Surrogate-model predictions

{"compound": "4H-SiC", "system": "Sc on Si's site next to interstitial Co", "method": "ML-HSE06", "binding energy (positive if they attract) (between neutral defects) [eV]": 3.06}
{"compound": "orthorhombic Si2N2O", "system": "O-on-N substitution adjacent to Mg occupying one Si site", "method": "estimated HSE06", "Fermi-level-dependent binding energy at the conduction band's bottom [eV]": -1.34}
{"compound": "silicon", "system": "Bi on Si's site next to interstitial Co", "method": "ML-estimated HSE06", "association energy for Bi_Si(+1) + Co_i(+1) → Bi_Si–Co_i(+2) [eV]": -0.42}
{"compound": "α-quartz SiO2", "system": "nearest-neighbor pair of Se replacing an O atom and a Ga atom occupying a Si site", "method": "ML-estimated HSE06", "energy gain upon Ga_Si(-1) + Se_O(+1) → Ga_Si–Se_O(0) [eV]": 2.12}
{"compound": "CuAu-I ordered InGaAs2", "space_group": "P-4m2", "system": "nearest-neighbor pair of yttrium at a gallium site and tungsten replacing an indium atom, an ordered alloy", "method": "estimated HSE06", "binding energy for W_In(+1) + Y_Ga(0) → W_In–Y_Ga(+1) [eV]": 0.16}
{"compound": "monoclinic HfO2", "system": "Br on O's site next to interstitial F", "method": "estimated HSE06", "binding energy for all-neutral constituents [eV]": 4.8}
{"compound": "2H-MoS2", "space_group": "P63/mmc", "system": "O on S's site next to Zn on Mo's site", "method": "ML-predicted HSE06", "binding energy (positive if they attract) (O_S(0) + Zn_Mo(0) → O_S–Zn_Mo(0)) [eV]": 0.38}
{"compound": "zinc-blende InP", "system": "F atom at an interstitial site beside Li replacing an In atom", "method": "ML-estimated HSE06", "energy gain upon Li_In(0) + F_i(+1) → Li_In–F_i(+1) [eV]": 1.3}
{"compound": "m-ZrO2", "system": "P-on-O substitution next to Cl occupying one O site", "method": "surrogate HSE06", "binding energy (positive if they attract) (between neutral defects) [eV]": 3.05}
{"compound": "wurtzite GaN", "system": "Y_Ga-K_i pair", "method": "ML-predicted HSE06", "binding energy, neutral complex from neutral partners [eV]": 0.11}
{"compound": "wurtzite AlN", "system": "complex of substitutional Al on the N site and substitutional C on the N site at nearest-neighbour separation", "method": "ML-estimated HSE06", "binding energy (attraction positive) for Al_N(-1) + C_N(-1) → Al_N–C_N(-2) [eV]": -0.04}
{"compound": "zinc-blende GaAs", "space_group": "F-43m", "system": "Zr on Ga's site next to interstitial F", "method": "ML-predicted HSE06", "binding energy of the complex formed via Zr_Ga(+1) + F_i(-1) → Zr_Ga–F_i(0) [eV]": 0.68}
{"compound": "zinc-blende SiGe", "space_group": "F-43m", "system": "Pd on Si's site next to interstitial F, an ordered alloy", "method": "estimated HSE06", "binding energy for all-neutral constituents [eV]": 0.92}
{"compound": "θ-Al2O3", "system": "one Cl atom in an interstitial position with interstitial F as its nearest neighbour", "method": "ML-HSE06", "binding energy (positive if they attract) (Cl_i(-1) + F_i(-1) → Cl_i–F_i(-2)) [eV]": 0.18}
{"compound": "β-Ga2O3", "system": "Na atom occupying a Ga site beside substitutional Mo on the Ga sublattice", "method": "surrogate HSE06", "binding energy of the 0 complex [eV]": 1.76}
{"compound": "Hf0.5Zr0.5O2 in hafnia's polar orthorhombic form, with Hf and Zr in alternate (001) planes", "system": "W substituting for Hf adjacent to the Sb-on-Zr substitution", "method": "ML-HSE06", "fixed-charge binding energy for Sb_Zr(-1) + W_Hf(-2) → Sb_Zr–W_Hf(-3) [eV]": 0.05}
{"compound": "zircon-type ZrSiO4", "system": "first-neighbour pair formed by the H_i defect and one K atom in place of a host Si atom", "method": "ML-HSE06", "binding energy (positive if they attract) (Fermi level at mid-gap) [eV]": 2.16}
{"compound": "beta-Si3N4", "space_group": "P63/m", "system": "Cd on Si's site next to S on N's site", "method": "ML-HSE06", "binding energy at E_F = mid-gap [eV]": 1.95}
{"compound": "crystalline InGaZnO4, with Ga and Zn ordered in rows", "system": "As at a Ga site paired with a Ti atom occupying an In site", "method": "ML-predicted HSE06", "binding energy with the Fermi level at the valence band's top [eV]": -0.48}
{"compound": "tetragonal SrTiO3", "system": "Zn_Ti substitutional defect directly beside F occupying one O site", "method": "estimated HSE06", "binding energy (positive if they attract) (F_O(+1) + Zn_Ti(0) → F_O–Zn_Ti(+1)) [eV]": 0.24}